Predictions of a model fitted to DFT for materials that may not exist (not first-principles results):

We ran ML-r2SCAN on NaMg4GaAs4 (P21212) (temperature: 300) and found that its isotopically pure average lattice thermal conductivity at 300 K (r2SCAN, BTE) is 1.51 W/m-K. When monoclinic CaV3Mn4O12 (Pm) (300 K) is calculated with ML-r2SCAN+U, the isotopically pure lattice thermal conductivity is 3.3 W/m-K. When rhombohedral MgSn7Mo2F24 (R-3) (300 K) is calculated with ML-r2SCAN+U, the isotopically pure lattice thermal conductivity is 0.74 W/m-K. When tetragonal InGaAl2N4 (I-42m) (temperature: 300) is calculated with ML-r2SCAN, the isotopically pure average lattice thermal conductivity at 300 K (r2SCAN, BTE) is 81 W/m-K. When TlSrHfSbO6 (F-43m) (temperature: 300) is calculated with ML-r2SCAN, the isotopically pure average lattice thermal conductivity at 300 K (r2SCAN, BTE) is 3.4 W/m-K. We ran ML-r2SCAN on monoclinic Li2CaThS4 (P2/m) (temperature: 300) and found that its isotopically pure average lattice thermal conductivity at 300 K (r2SCAN, BTE) is 1.79 W/m-K. We ran ML-r2SCAN+rVV10 on monoclinic La6Th2V3Cr3S22 (C2) and found that its isotopically pure average lattice thermal conductivity at 300 K (r2SCAN, BTE) is 1.56 W/m-K. We ran ML-r2SCAN on triclinic Lu8Si7GeO28 (P1) (300 K) and found that its isotopically pure lattice thermal conductivity is 5.0 W/m-K. When monoclinic In(VO)2(PO4)2 (P21/c) (300 K) is calculated with ML-r2SCAN+U, the isotopically pure lattice thermal conductivity is 4.4 W/m-K. When rhombohedral Ni2Rh2O5 (R-3m) (300 K) is calculated with ML-r2SCAN, the isotopically pure lattice thermal conductivity is 28.5 W/m-K. When tetragonal SrCaF4 (P4/mmm) (300 K) is calculated with ML-r2SCAN, the isotopically pure lattice thermal conductivity is 6.2 W/m-K. When hexagonal Rb20CaTl7B7O25 (P63/mmc) is calculated with ML-r2SCAN, the isotopically pure average lattice thermal conductivity at 300 K (r2SCAN, BTE) is 0.55 W/m-K. When triclinic C3N4 (P1) is calculated with ML-r2SCAN, the isotopically pure average lattice thermal conductivity at 300 K (r2SCAN, BTE) is 23.7 W/m-K. We ran ML-r2SCAN on monoclinic TlZrSbO6 (P21) and found that its isotopically pure average lattice thermal conductivity at 300 K (r2SCAN, BTE) is 5.5 W/m-K. When rhombohedral CaDyFeCo2As2O11 (R-3) (300 K) is calculated with ML-r2SCAN+U, the isotopically pure lattice thermal conductivity is 1.51 W/m-K. We ran ML-r2SCAN+rVV10 on orthorhombic H27C18SNO4 (Imm2) (300 K) and found that its isotopically pure lattice thermal conductivity is 1.47 W/m-K. We ran ML-r2SCAN on orthorhombic NaCaBO3 (Pmn21) and found that its isotopically pure average lattice thermal conductivity at 300 K (r2SCAN, BTE) is 3.17 W/m-K. When trigonal BaSrV4N8 (P-31m) is calculated with ML-r2SCAN, the isotopically pure average lattice thermal conductivity at 300 K (r2SCAN, BTE) is 5.9 W/m-K. We ran ML-r2SCAN on rhombohedral As3O4F (R-3m) (temperature: 300) and found that its isotopically pure average lattice thermal conductivity at 300 K (r2SCAN, BTE) is 1.50 W/m-K. When triclinic As2S5 (P-1) (temperature: 300) is calculated with ML-r2SCAN, the isotopically pure average lattice thermal conductivity at 300 K (r2SCAN, BTE) is 0.79 W/m-K. When trigonal Ag3RhHfO5 (P-31m) is calculated with ML-r2SCAN, the isotopically pure average lattice thermal conductivity at 300 K (r2SCAN, BTE) is 9.9 W/m-K. When Ca3In2As4 (C2/c) is calculated with ML-r2SCAN+rVV10, the isotopically pure average lattice thermal conductivity at 300 K (r2SCAN, BTE) is 1.18 W/m-K. We ran ML-r2SCAN on triclinic Sr2CaSe4S2O15 (P-1) (300 K) and found that its isotopically pure lattice thermal conductivity is 1.03 W/m-K. When La4Si3GeO14 (P-1) (at 300 K) is calculated with ML-r2SCAN, the isotopically pure lattice thermal conductivity is 2.15 W/m-K.